Neural-network predictions for materials that may not exist:

Within ML-r2SCAN meta-GGA, Er3Fe6Ni29Sb12 [Pnma] is found to have an electrical resistivity at 300 K of 93 uOhm cm.

Si22Sb13Te65 glass (at.%) was studied in ML-r2SCAN meta-GGA (remark: a learned potential made the glass), where its ε(0) equals 17.1.

Ca4Hf3O10 [I4/mmm] was studied in ML-DD-r2SCANH with spin-orbit coupling, where its predicted VBM–CBM gap equals 6.33 eV.

largely disordered LuW on amorphous ZrO2 was studied in ML-r2SCAN meta-GGA (remark: a learned potential made the glass; this method failed a lab check), where its EWF equals 3.54 eV.

Ca3Co2Te2O12 [P1, no. 1] was studied in ML-r2SCAN+U+rVV10, where its enthalpy of formation equals -2.01 eV/atom.

Within ML-HSE06 + SOC, Si0.09375Ge0.90625/AlAs on GaP0.6875Sb0.3125(001) (remark: this method failed a lab check) is found to have a conduction band offset (AlAs relative to Si0.09375Ge0.90625) of -0.07 eV.

Within ML-r2SCAN meta-GGA, the (10-10) surface of KLiS [P6_3/mmc, no. 194] is found to have an ionization potential of 3.26 eV.

Pt2AuAl [P4/nmm, no. 129] was studied in ML-r2SCAN meta-GGA, where its Drude plasma frequency equals 6.05 eV.

Within ML-r2SCAN+rVV10, Si70N16O6H8 glass (at.%, 2.493 g/cm3) (remark: a learned potential made the glass) is found to have a Young's modulus (Y) of 127 GPa.

Within ML-r2SCAN+rVV10 with HSE06 band edges, a fcc Ag(111)/Cu2O3(11-23) [R-3c] stack, coincidence cell 2 (remark: this method failed a lab check) is found to have an n-type Schottky barrier height of 0.48 eV.

In0.4375Ga0.5625Sb/Zn0.25Cd0.1875Mg0.5625S0.375Se0.625 on InP(001) was studied in ML-HSE06 + SOC (remark: this method failed a lab check), where its valence band offset (In0.4375Ga0.5625Sb relative to Zn0.25Cd0.1875Mg0.5625S0.375Se0.625) equals 2.43 eV.

1L WSSe (Se side down) in contact with Rh(110) was studied in ML-r2SCAN+rVV10 with HSE06 band edges (remark: this method failed a lab check), where its n-type Schottky barrier height equals 1.08 eV.